Machine-learning estimates for real and hypothetical materials (not first-principles results):

tetragonal CaPtCu₂ in I4/mmm by ML-r2SCAN -> interband ε2 (1.5 eV) 18
C12H11PtIN3O in P-1 by ML-r2SCAN + spin-orbit coupling -> r2SCAN gap with the coupling 1.7 eV
monoclinic TlSb₁₀S₁₄I₃ in Cm by ML-r2SCAN+rVV10 -> hole density of states mass 2.5 m_e
Ca2Pd3Sb2 in C2/m by ML-r2SCAN -> hydrostatic bulk modulus 73 GPa
CaRhCuGe2 in I-4m2 by ML-r2SCAN -> permittivity at 633 nm (ε1) -4
trigonal AcTiVO₆ in P3 by ML-r2SCAN shifted to the HSE06 gap -> onset of direct absorption at 1 per μm 4.1 eV
monoclinic Mg₈RuAg₂ in C2/m by ML-r2SCAN -> states at Fermi level 0.37 per eV per atom
GdAlTiO5 in P-1 by ML-r2SCAN+U shifted to the HSE06 gap -> onset of direct absorption at 1 per μm 4.9 eV
La5Pt2Ni in I4/mcm by ML-r2SCAN -> states at the Fermi level 1.0 per eV per atom
monoclinic Mn₄NbGa₂Ag₃S₁₂ in Cc by ML-r2SCAN shifted to the HSE06 gap -> refractive index at 589 nm 3.0
Lu6MoO12 in R-3 by ML-r2SCAN -> net magnetic moment 0.00 μB per atom
CoZn5 in Cmmm by ML-r2SCAN -> mean field temperature 409 K
tetragonal Ru₂MnSi in P4/mmm by ML-r2SCAN -> reflectance (450 nm) 50 %
ZnY₂S₄ thiospinel, neutral V_S by ML-r2SCAN -> change of the net moment by a vacancy 0.01 μB
TlInAs2 in Cmmm by ML-r2SCAN+rVV10 -> resistivity times mean free path along best axis 92 ×10⁻¹⁶ Ω m²
rhombohedral ZnIn₄Si₂Sn in R3̄m by ML-r2SCAN (remark: probably metallic, and in good metals electrons carry most of the heat) -> minimum lattice thermal conductivity 0.47 W/(m K)